These calculated values have been blurred a little, so none is exact

o-hafnium(IV) oxide (Pca21), Va(O)–La(Hf) center | approximate HSE06 | binding energy (positive if they attract) (Fermi level at mid-gap) 1.39 eV
diamond (carbon), Sn(C)–B(C) center | approximate HSE06 | binding energy (positive if they attract) (B_C(-1) + Sn_C(0) + h⁺ → B_C–Sn_C(0)) 1.58 eV
diamond cubic elemental silicon (Fd-3m), P(Si)–In(Si) center | approximate HSE06 | binding energy (positive if they attract) (between neutral defects) 1.64 eV
3C-SiC (F-43m), vacancy of Si next to interstitial H | approximate HSE06 (remark: v_Si–H_i(+1) can rearrange into a lower defect; v_Si–H_i can rearrange into a lower defect; v_Si can rearrange into a lower defect) | binding energy (positive if they attract) (v_Si(0) + H_i(+1) → v_Si–H_i(+1)) 2.49 eV